# Predictions of a model fitted to DFT for possibly hypothetical materials (not first-principles results)

Rh₉Fe₉GaMg(112̄0) surface [R3̄m, no. 166] by ML-r2SCAN meta-GGA => work function 4.61 eV
Zn₂Mn₃La₅S₁₅(112) surface [I4̄m2, no. 119] by ML-r2SCAN meta-GGA => work function 5.07 eV